Formula; Functional; Remark; Work of separation per unit area [J/m²]
P6/mmm HfB2(0001) grown on Pm-3m PdCu3(111); ML-r²SCAN+rVV10; this method failed a lab check; 4.6